V2GaC(0001) grown on tetragonal BaTiO3(100) by ML-r2SCAN+rVV10 (remark: this method failed a lab check) -> work per unit area to separate the interface into two free surfaces 3.02 J/m2
Hg0.3125Cd0.25Mg0.4375S/Cd0.4375Mg0.5625S0.875Te0.125 interface, pseudomorphic on Cd0.4375Mg0.5625S(001) by ML-HSE06+SOC (remark: this method failed a lab check) -> hole barrier from Hg0.3125Cd0.25Mg0.4375S into Cd0.4375Mg0.5625S0.875Te0.125 -0.31 eV